TiO2 (I41/amd), Ga on Ti's site, in the growth that favours it most by ML-r²SCAN with HSE06 band edges (remark: further charges may be stable) -> formation energy ΔEf with the Fermi level at the center of the bandgap 0.9 eV
wurtz-stannite Ag2CdSiS4, strontium-for-silver substitution (Sr(Ag)), in the growth that favours it most by ML-r²SCAN with HSE06 band edges (remark: further charges may be stable) -> formation energy ΔEf with the Fermi level at the center of the bandgap 1.3 eV